ML estimates for possibly hypothetical materials (not simulated directly)

1. Y$_{12}$Mg$_4$Sc$_2$P$_{12}$Se$_9$ (P3m1), (10-11) facet: ML-r2SCAN+rVV10 work function 4.29 eV
2. Hf$_2$Ga$_3$ (I4/mmm), (107) facet: ML-r2SCAN+rVV10 work function 4.31 eV